Calculated results with some random noise added

[approximate HSE06] baddeleyite-type HfO2, titanium substitutional on hafnium neighboring a zirconium substitutional on hafnium: (-/2-) thermodynamic transition level above the valence band edge = 4.98 eV
[approximate HSE06] 4H-CSi, sulfur substitutional on carbon neighboring a sulfur substitutional on carbon: (2+/+) thermodynamic transition level above the valence band edge = 2.96 eV
[approximate HSE06] wurtzite GaN [P63mc], As on N's site next to a vacancy of N: (0/-) thermodynamic transition level above the valence band edge = 3.11 eV